These notes report only estimates from a machine-learned model of what the named methods would give, not calculations or measurements. Some random noise has been added.

Turning to Ge containing an extra Fe atom between lattice sites attached to a complex of one vacancy and one Sb on adjoining lattice sites, the estimated HSE06 interstitial binding energy (relative to the existing neutral cluster and a distant neutral interstitial, positive if bound) amounts to 3.5 eV.
The estimated r2SCAN functional places the interfacial work of separation for Rh(001) on LiNbO3(11-20) with O at a dose of 3.7e14 cm^-2 between them (remark: not checked against measurements) at 1.0 J m-2.
Note that the estimated HSE06 pair binding energy (positive if bound) for neutral pair from neutral constituents for Bi on Si's site next to interstitial C in zinc-blende SiGe (F-43m, an ordered alloy) is 1.1 eV.
For the Vac_O-Bi_Sc complex in cubic Sc2O3 (Ia-3), the association energy for neutral pair from neutral constituents (positive if bound) at the estimated HSE06 level of theory is 1.7 eV.
In estimated r2SCAN, the solute segregation energy (energy with the dopant at its preferred interface site less that with it in the semiconductor) associated with the LaGe/Si(110) heterointerface hosting the Bi_Si substitutional defect (remark: an idealized interface) is -1.73 eV.
Within the estimated HSE06 approximation, the interstitial binding energy (relative to the existing neutral cluster and a distant neutral interstitial, positive if bound) for an interstitial vanadium atom trapped by a monovacancy with four As substituted in its first shell in diamond cubic Si (Fd-3m) takes the value 1.6 eV.
The short answer is that the estimated r2SCAN minimum segregation energy (interface minus semiconductor interior, at the most favourable site) for a single Cl interstitial located at the Si(110)/Gd3Si5 boundary (remark: an idealized interface) is about -5.79 eV.
The entry for the a-Al2O3/Si(100) interface with Bi substituting for Si (remark: an idealized interface; a learned potential made the glass) records the estimated r2SCAN segregation energy (best interface site versus semiconductor bulk, negative values favour pile-up) as about -0.6 eV.
Note that the estimated r2SCAN interfacial segregation energy for interstitial Hf at the interface that Si(100) forms with Nb4N5 (remark: an idealized interface) is -4.5 eV.
Estimated r2SCAN best-site segregation energy (interface minus semiconductor interior) for substitutional C at an interface site in the a-Ga0.9Al0.1O1.5/Si(100) stack (remark: an idealized interface; a learned potential made the glass): -1.1 eV.
